Estimates, from a fitted model

ML-estimated formation enthalpy [eV/atom]:
RbYb3H10 is -0.53
Ge3Os is -0.10
tellurium dichloride (TeCl2) is -0.51
Ba2InGaS5 is -1.6
GdIn4RhSe9 is -0.8
Mn3Ge3As2O12 is -1.9
Be4V3 is -0.18
Ga0.8In0.2Pd is -0.64
Al5Si3 is -0.03
CaHfH6 is -0.46
Ni16Si7Au6 is -0.36
HoSi3Br15 is -1.2
Rh3Bi4 is -0.18
Ni3Sb2 is -0.28
Ta3Sc11O24 is -3.7
AlCo2Br is -0.49
Ti0.3Mo0.7Si2 is -0.48
ZrAu3 (space group P63/mmc, No. 194) is -0.55
CeFO is -4.1
Br12Mn3Rb3Rh is -1.4
NiFeO2 is -1.4
MnGePt5 is -0.41
In6Ge6SnO22 is -1.9
NbAl0.9Cu1.1 is -0.30